Surrogate-model predictions

## low quartz (silica), Cd-Mg pair (Cd_{Si}–Mg_{Si})
ML-estimated HSE06 hybrid DFT results
binding energy (positive if they attract) (between neutral defects): 3.23 eV

## hexagonal gallium nitride, La-H pair (La_{Ga}–H_{i})
surrogate HSE06 hybrid DFT results
binding energy (positive if they attract) (La_Ga(0) + H_i(+1) → La_Ga–H_i(+1)): 0.66 eV

## monoclinic hafnium oxide (P2_1/c), N-Co pair (N_{O}–Co_{i})
estimated HSE06 hybrid DFT results
binding energy (positive if they attract) (N_O(+2) + Co_i(+2) → N_O–Co_i(+4)): -0.21 eV

## alpha-alumina (R-3c), pair made of Mo substituting for Al and a vanadium interstitial defect
ML-estimated HSE06 hybrid DFT results
binding energy (positive if they attract) (Mo_Al(-2) + vanadium_i(-1) → Mo_Al–vanadium_i(-3)): 1.94 eV